Surrogate-model predictions for materials that may not exist (not simulated directly):

* Ba2PdScS5 in Cmc21: ML-hybrid DFT (HSE06) estimated band gap 0.00 eV
* ZrSiO in P4/nmm, neutral Si vacancy, Si-rich: ML-DFT (r2SCAN) formation energy E_f 0.78 eV
* amorphous tantalum hafnium niobium magnesium oxide (Hf/(Ta+Hf+Nb+Mg) = 0.28, Nb/(Ta+Hf+Nb+Mg) = 0.1, Mg/(Ta+Hf+Nb+Mg) = 0.08): ML-DFT (r2SCAN) (remark: a learned potential made the glass) zero-frequency dielectric constant 18.3
* Ag2GeS3 (010) (Cmc21) with an Al (111) (Fm-3m) overlayer: ML-r²SCAN+rVV10 (remark: this method failed a lab check) work of separation 1.07 J m-2
* Nb4AgC2 (001) surface in Cmcm, orthorhombic: ML-DFT (r2SCAN) Ead of F using r²SCAN -2.55 eV
* Al (001)/LaScO3 (100) (orthorhombic perovskite structure) interface: ML-r²SCAN+rVV10 (remark: this method failed a lab check) work of separation 1.37 J m-2
* LaPd in Pm-3m, (211) surface: ML-DFT (r2SCAN) vacuum work function 2.67 eV
* Ba3CuAs3H2Se9 in P21: ML-hybrid DFT (HSE06) estimated band gap 1.99 eV
* TeO2 (101) (P41212) with a Mo3Ga (100) (Pm-3n) overlayer: ML-r²SCAN+rVV10 (remark: this method failed a lab check) work of separation 2.65 J m-2
* Zn3Sb2P4 in P2, monoclinic, Sb monovacancy: ML-r²SCAN+rVV10 with HSE06 band edges (remark: further charges may be stable) (+/0) donor level above the valence band 0.40 eV
* NaMn2PS4 in P-1, triclinic: ML-DFT (r2SCAN) high-frequency dielectric constant ε∞ 6.04
* Rb2Co3Te6 in C2/m, monoclinic: ML-DFT (r2SCAN) bulk resistivity at room temperature 128 μΩ cm